- non-crystalline SiO₂-La₂O₃-Ta₂O₅ (molar ratio 70.1:20.1:9.7): ML-DFT (r2SCAN) (remark: a learned potential made the glass) per-atom formation energy -3.19 eV atom⁻¹
- Cu₂O(111)/MnGa(001) interface, lattice match 3: ML-r2SCAN+rVV10 (remark: this method failed a lab check) work of separation W_sep 3.04 J/m²
- BaCuH₃ [Cmc2₁, orthorhombic]: ML-DFT (r2SCAN) hole effective mass 0.90 m0
- SrCaYHF6 [Pm], neutral Sr vacancy, Sr-rich: ML-DFT (r2SCAN) formation energy 9.39 eV
- CaLaLiTe₂O [Cmcm, orthorhombic]: ML-r2SCAN and r2SCAN+rVV10 static relative permittivity 16.4
- KTiSnBr6 [C2]: ML-hybrid DFT (HSE06) estimated VBM–CBM gap 2.26 eV
- La3In2FeGe5 [P-62m]: ML-DFT (r2SCAN) formation energy from the elements -0.57 eV atom⁻¹
- non-crystalline B₂O₃-TiO₂-Bi₂O₃ (molar ratio 30.5:47.3:22.1): ML-r2SCAN+rVV10 (remark: a learned potential made the glass) density 5.22 g cm⁻³
- Zn(0001) on HfO2(111) (baddeleyite structure): ML-r2SCAN+rVV10 (remark: this method failed a lab check) work of separation W_sep 0.60 J/m²
- Rb₂NaP [P6₃/mmc, hexagonal], carriers: both: ML-HSE06 with spin-orbit coupling where it matters, over all directions me* 0.193 m0
- Hf₄Mg₄Mn₇Pt [I4̄2m, tetragonal]: ML-DFT (r2SCAN) shear modulus G 53 GPa
- non-crystalline S₈₁Zr₁₉: ML-r2SCAN+rVV10 (remark: a learned potential made the glass) energy of formation ΔEf -0.68 eV atom⁻¹
- Sc₃RuC₄/α-Ga₂O₃(112̄0) metal-semiconductor junction: ML-r2SCAN with HSE06 band edges (remark: this method failed a lab check) barrier height ΦBn 0.24 eV
- C₄H₇N₃O₅S [Cc, monoclinic]: ML-r2SCAN+rVV10 hole effective mass 12.3 m0
- Cs₂RuO₃(101̄0) surface [P6̄2c, hexagonal], from the bulk band edges: ML-hybrid DFT (HSE06) E_vac − E_VBM 3.64 eV
- Be3Ti4N6 [P-6m2], (0001) surface: ML-DFT (r2SCAN) surface energy per unit area 1.22 J/m²